None of the values below was calculated or measured; each is a machine-learned estimate of what the named method would yield. Some random noise has been added.

Checked the ML-estimated r2SCAN relaxed interfacial work of separation for Ti(0001) on rutile-type ZnF2(100) with 6.8 Zr atoms per square nanometre trapped beneath the film (remark: not checked against measurements) and got about 2.3 J/m2.
The short answer is that the ML-estimated r2SCAN+rVV10 relaxed work of separation (impurity left on the energetically preferred surface) for the Rh(111)/Pt-ended PtCoO2(0001) (delafossite structure) stack with C at a coverage of 0.43 ML between the layers (remark: this method has passed no lab check, and failed one on pairs that react) is about 4.96 J/m².
For the InMg2V complex in germanium, ML-estimated HSE06 gives the full dissociation energy (cost of separating the cluster into a vacancy and individual dopants, all neutral) as 3.34 eV.
Next is O at a site normally held by As adjacent to substitutional Na on the Al site in zinc-blende AlAs, where ML-estimated HSE06 puts the binding energy (cost of moving the two defects far apart, all species neutral) at 3.4 eV.
The ML-estimated r2SCAN+rVV10 value of the relaxed film-substrate work of separation for the K(110)/TaN-ended tungsten carbide-type TaN(10-11) interface after the addition of 3.2 Al atoms per square nanometre (remark: this method has passed no lab check, and failed one on pairs that react) is about 1.33 J/m².
Next is Sb at a site normally held by Ge at the interface that Ge(001) forms with Mo3Si (A15) (remark: an idealized interface), where ML-estimated r2SCAN puts the bulk-to-interface segregation energy at -0.90 eV.
In this work, the pair stabilization energy (energy saved by combining two neutral defects into a neutral complex) for an empty Si lattice site next to the Nb_Ge substitutional defect in SiGe at the ML-estimated HSE06 level is about 2.7 eV.
The ML-estimated HSE06 functional places the neutral complex binding energy for an extra Cl atom between lattice sites directly beside the Al vacancy in AlN (P63mc) at about 5.7 eV.
In ML-estimated r2SCAN+rVV10, the relaxed work of separation (cost per unit area of detaching the film, with the impurity on the more favourable face) associated with the Au(001)/FeSi-type CoSi(110) junction incorporating 4.9 atoms/nm² of S (remark: this method has passed no lab check, and failed one on pairs that react) is 1.5 J/m2.
For interstitial Nb at the interface of PdSi (MnP type) on Si(110) (remark: an idealized interface), we find the ML-estimated r2SCAN best-site segregation energy (interface minus semiconductor interior) to be -1.7 eV.
For Co(0001) bonded to Ta2O5(100) (B-type pentoxide structure) with 0.67 ML of H in between (remark: not checked against measurements), the interfacial work of separation at the ML-estimated r2SCAN level of theory is 0.1 J/m².
Next is the first-neighbour pair formed by a single As atom replacing Si and Mo at an interstitial site in Si (Fd-3m) (remark: all defects neutral), where ML-estimated HSE06 puts the pairwise binding energy at 0.1 eV.
The table lists the ML-estimated r2SCAN bulk-to-interface segregation energy for Zn on the Si sublattice sitting between the Cr3Si film and the SiGe(110) surface (remark: an idealized interface) as -1.02 eV.
The ML-estimated HSE06 data give the association energy (energy released on pairing, with all species neutral) for the nearest-neighbour pair of Ca occupying one Be site and a single O vacancy in wurtzite BeO as 2.1 eV.
In this work, the association energy (energy released on pairing, with all species neutral) for one vanadium atom in place of a host Zr atom paired with H on the O sublattice at nearest-neighbour distance in ZrO2 at the ML-estimated HSE06 level is 2.1 eV.
